Estimates, from a fitted model

# ML-estimated incompressibility [GPa]; ML-estimated highest phonon frequency ω_max [cm⁻¹]; ML-estimated Debye temperature θ_D [kelvin]; ML-estimated modulus of rigidity [GPa]
Mn2SiO5 is 130, 999, 550, 64
Mg0.97Sn0.03O2H2 is 40, 3996, 570, 35.5
LaNaSi2O6 is 90, 1051, 470, 42.7
NdZnSbO0.97F0.03 is 74, 389, 250, 28.4
Ta2Sr2S7 is 50, 420, 250, 24.8
Ag5GeAs3 is 73, 224, 190, 21.5
CuSbSeO is 79, 434, 270, 32.2
Mg0.85Ba0.15O is 130, 606, 650, 85